Surrogate-model predictions

V3Ge (100) (Pm-3n)/Ir (111) (Fm-3m) interface by ML-predicted r2SCAN+rVV10 → ideal work of separation 5.34 J/m2
Fd-3m LaNi2(111) on Fm-3m NdTe(100) by ML-predicted r2SCAN+rVV10 → ideal work of separation 1.44 J/m2
Zr2InN (0001) (P63/mmc)/LaAsTe (001) (Pnma) interface by ML-predicted r2SCAN+rVV10 (remark: this method failed a lab check: work of separation) → ideal work of separation 1.85 J/m2
Nb3B2 (110) (P4/mbm)/HfS2 (0001) (P-3m1) interface by ML-predicted r2SCAN+rVV10 (remark: this method failed a lab check: work of separation) → ideal work of separation 2.13 J/m2
ZnRh2O4 (110) (Fd-3m)/SrCl2 (110) (Fm-3m) interface by ML-predicted r2SCAN+rVV10 → ideal work of separation 1.19 J/m2
Ni3Si (111) (Pm-3m)/WSi2 (101) (I4/mmm) interface by ML-predicted r2SCAN+rVV10 → ideal work of separation 3.99 J/m2
Au (110) (Fm-3m)/TiSi2 (021) (Cmcm) interface by ML-predicted r2SCAN+rVV10 → ideal work of separation 2.59 J/m2
I41/amd MoB(001) on C2/c SrAl4O7(001) by ML-predicted r2SCAN+rVV10 (remark: this method failed a lab check: work of separation) → ideal work of separation 1.66 J/m2
Re (10-11) (P63/mmc)/Ba3P2O8 (0001) (R-3m) interface by ML-predicted r2SCAN+rVV10 (remark: this method failed a lab check: work of separation) → ideal work of separation 0.75 J/m2
Cmcm LaRh(010) on Fd-3m Si(110) by ML-predicted r2SCAN+rVV10 (remark: this method failed a lab check: work of separation) → ideal work of separation 2.17 J/m2
SnO2 (100) (P42/mnm)/Nd2O2Se (01-11) (P-3m1) interface by ML-predicted r2SCAN+rVV10 → ideal work of separation 1.14 J/m2
ZrB2 (0001) (P6/mmm)/Co2FeAl (100) (Fm-3m) interface by ML-predicted r2SCAN+rVV10 → ideal work of separation 5.27 J/m2
Ce(111) on Ti5Si3(10−10) (Mn5Si3 structure) by ML-predicted r2SCAN+rVV10 (remark: this method has passed no lab check, and failed one on pairs that react) → ideal work of separation 2.77 J/m2
P63/mcm Ti5Si3(10-11) on Pm-3m LaCd(100) by ML-predicted r2SCAN+rVV10 → ideal work of separation 2.59 J/m2
Si (110) (Fd-3m)/NaBr (100) (Fm-3m) interface by ML-predicted r2SCAN+rVV10 → ideal work of separation 0.23 J/m2
P6/mmm ThNi2(10-11) on Fd-3m HfW2(110) by ML-predicted r2SCAN+rVV10 → ideal work of separation 4.23 J/m2